In place of calculations or measurements, all entries below give a machine-learned model's estimate of what the named method would yield. Some random noise has been added.

At the ML-predicted r2SCAN level, the interface segregation energy (lowest-energy interface site minus semiconductor bulk site) for a single Pd interstitial at the interface between YPt3 and Ge(001) (remark: an idealized interface) is -1.2 eV.
Entry for Ta(110) in contact with rock salt-type TiN(001) across an interface containing 1.1e15 H atoms per square centimetre (remark: this method has passed no lab check, and failed one on pairs that react): ML-predicted r2SCAN+rVV10 work of separation (relaxed separated slabs minus the joined interface, per unit area, with the impurity on its preferred side) = 1.2 J/m².
Method: ML-predicted HSE06; property: pairwise binding energy; structure: a complex of the Cl_O substitutional defect and a single Ni interstitial at nearest-neighbour separation in rutile GeO2 (remark: all defects neutral); value: -0.1 eV.
Q: What is the ML-predicted r2SCAN+rVV10 work of separation (relaxed, with the impurity staying on whichever surface gives the lower energy) for the In(101)/orthorhombic perovskite-type LaGaO3(120) interface with a sheet density of 8.8e14 C atoms per cm² (remark: this method failed a lab check: a work of adhesion's change between two substrates)? A: 0.74 J/m².
Within the ML-predicted HSE06 approximation, the pair binding strength (energy by which the neutral pair lies below its separate neutral constituents) for an interstitial Mn atom immediately neighbouring Zr occupying one Ge site in SiGe takes the value 1.1 eV.
Our ML-predicted r2SCAN+rVV10 estimate of the work of adhesion (energy per area to part the interface into relaxed surfaces, leaving the impurity where the energy is lower) for anti-anatase-type Mo2N(100) coated with Bi(0001), with 3.0 atoms of O per square nanometre at the boundary (remark: this method has passed no lab check, and failed one on pairs that react) is about 0.88 J/m2.
